Surrogate-model predictions

Compound, Symmetry, Case, Functional, Remark, Result
Ga2O3, "C2/m, monoclinic", "As_i migration, β-phase, charge state -1", ML-r2SCAN meta-GGA, -, migration barrier 0.71 eV
wurtzite GaN, "P6_3mc, hexagonal", P_N–W_Ga, ML-estimated HSE06 hybrid DFT, shallow levels aren't counted, (2+/1+) charge transition level above the VBM 1.8 eV
Al2O3, "R-3c, rhombohedral", "Sb_i migration, corundum, charge state +1", ML-r2SCAN meta-GGA, -, migration barrier 2.09 eV
2H-MoS2, "P6_3/mmc, hexagonal", Ta_Mo–Fe_i, surrogate HSE06 hybrid DFT, -, "binding energy (Ta_Mo^{1-} + Fe_i^{1+} ⇌ (Ta_Mo–Fe_i)^{0}, positive means attraction) 0.53 eV"
monoclinic ZrO2, -, Nb_Zr–Mn_i, ML-predicted HSE06 hybrid DFT, -, "binding energy (Nb_Zr^{1+} + Mn_i^{1+} ⇌ (Nb_Zr–Mn_i)^{2+}, positive means attraction) 0.1 eV"
ZrSiO4, I41/amd, "C migration by the interstitial mechanism, zircon-type, charge -2", ML-predicted r2SCAN meta-GGA, -, migration barrier 1.33 eV
Sc2O3, "Ia-3, cubic", "Co_i migration, bixbyite, charge state +3", ML-estimated r2SCAN meta-GGA, -, migration barrier 1.94 eV
ZrHfO4, "Pc, monoclinic", "P_O–Sr_Hf, an ordered alloy", ML-estimated HSE06 hybrid DFT, -, "binding energy (P_O^{5+} + Sr_Hf^{2-} ⇌ (P_O–Sr_Hf)^{3+}, positive means attraction) 2.43 eV"
quartz (SiO2), "P3_221, trigonal", Br_O–V_O, surrogate HSE06 hybrid DFT, -, "binding energy (Br_O^{0} + V_O^{0} ⇌ (Br_O–V_O)^{0}, positive means attraction) 1.11 eV"
wurtzite BeO, P63mc, F on O's site next to K on Be's site, ML-predicted HSE06 hybrid DFT, -, "binding energy (F_O^{1-} + K_Be^{1-} ⇌ (F_O–K_Be)^{2-}, positive means attraction) 1.28 eV"
Cu2O, "Pn-3m, cubic", "K_i migration, cuprite, charge state +1", ML-predicted HSE06 hybrid DFT, -, migration barrier 0.24 eV
GaSb, F-43m, "Pt migration by the interstitial mechanism, zinc-blende, charge 0", estimated HSE06 hybrid DFT, -, migration barrier 0.54 eV